These calculated values have been blurred a little, so none is exact.

Checked the approximate r²SCAN+rVV10 with HSE06 band edges band offset VBM(LaSF) − VBM(Ba3V2O8) for P4/nmm LaSF(001) on a R-3m Ba3V2O8(0001) substrate and got about -0.91 eV.
When Fm-3m Rb2PtCl6(110) on a Pmn2_1 Ag3PS4(100) substrate is treated with approximate r²SCAN+rVV10 with HSE06 band edges, the band offset VBM(Rb2PtCl6) − VBM(Ag3PS4) is about -2.11 eV.
The table lists the approximate r²SCAN+rVV10 with HSE06 band edges band offset VBM(RbNdSe2) − VBM(InGaP2) for R-3m RbNdSe2(10-11) on a P-4m2 InGaP2(100) [zincblende (110)] substrate (remark: 4f levels left out) as about -0.6 eV.
Approximate r²SCAN+rVV10 with HSE06 band edges puts the band offset VBM(Ca3Ti2O7) − VBM(AlGaAs2) for Cmc2_1 Ca3Ti2O7(100) on a P-4m2 AlGaAs2(001) [zincblende (100)] substrate at -2.46 eV.
For a system consisting of P-4m2 InGaSb2(100) [zincblende (110)] on a P2_12_12_1 GeF2(011) substrate, the approximate r²SCAN+rVV10 with HSE06 band edges band offset VBM(InGaSb2) − VBM(GeF2) is 2.5 eV.
Question: For Pm-3m Mg3NF3(100) on a P6_3/mmc InSe(0001) substrate, what is the band offset VBM(Mg3NF3) − VBM(InSe) in approximate r²SCAN+rVV10 with HSE06 band edges? Answer: about 0.04 eV.
In approximate r²SCAN+rVV10 with HSE06 band edges, the band offset VBM(Sr3Ti2O7) − VBM(CuAlTe2) associated with I4/mmm Sr3Ti2O7(001) on an I-42d CuAlTe2(001) substrate is -0.2 eV.
